Rough figures, taken from calculations and perturbed at random

## sinoite (Si2N2O), V_N vacancy paired with a vacancy on the Si site
approximate HSE06 results
remark: v_N–v_Si can rearrange into a lower defect; v_N(0) can rearrange into a lower defect; v_N can rearrange into a lower defect; v_Si can rearrange into a lower defect
binding energy with pair and constituents neutral: 5.04 eV

## zinc-blende InP in F-43m, S_P-V_P complex
approximate HSE06 results
remark: the host may rearrange around S_P–v_P(0)
binding energy (positive if they attract) (between neutral defects): 0.26 eV

## BN, interstitial Au atoms in the -1 charge state, hexagonal
approximate r2SCAN results
diffusion barrier (within the (0 0 1) plane): 0.18 eV

## wurtzite ZnO, single Zn vacancy and Ga occupying one Zn site side by side
approximate HSE06 results
binding energy associated with Ga_Zn(+1) + v_Zn(0) → Ga_Zn–v_Zn(+1): 0.82 eV

## 4H-SiC, defect pair of a vanadium-for-silicon substitution and a fluorine-for-carbon substitution
approximate HSE06 results
binding energy (positive if they attract) (F_C(+1) + vanadium_Si(+1) → F_C–vanadium_Si(+2)): 1.67 eV

## zinc-blende SiGe, F_i interstitial beside the silicon vacancy, an ordered alloy
approximate HSE06 results
remark: v_Si–F_i(0) can rearrange into a lower defect; F_i can rearrange into a lower defect
binding energy in the neutral charge state: 2.24 eV

## polar orthorhombic HfO2, C_O-Y_Hf pair
approximate HSE06 results
remark: the host may rearrange around C_O–Y_Hf(+3); the host may rearrange around C_O(+4)
binding energy (positive if they attract) (C_O(+4) + Y_Hf(-1) → C_O–Y_Hf(+3)): 0.3 eV

## rutile SnO2, complex of the tin vacancy and a H_i interstitial
approximate HSE06 results
remark: v_Sn–H_i can rearrange into a lower defect; v_Sn(-4) may not be converged; v_Sn can rearrange into a lower defect
binding energy (Fermi level at the conduction band's bottom): 3.28 eV